Estimates, from a fitted model

ML-estimated highest zone-center phonon frequency [cm^-1]
W4AgNa7O16 is 960
SnSrLa2O6 is 650
Pb3La5Cl is 180
WNi3O6 is 800
Sc12NO5 is 490
Ba3Zn4Co2P6 is 340
ErLi3O3 is 650
SnMgY2O6 is 670
Cs2MnCl6 is 350
Sm2C3O6 (C2/m) is 1600
NbTlTi3O9 is 900
TaPrO4 is 820
Hg0.5Cd0.5C2N2 is 2200
TlIrS2O8 is 1200
Ti5C12O12 is 1900
Cd7P4Ag2I6 is 340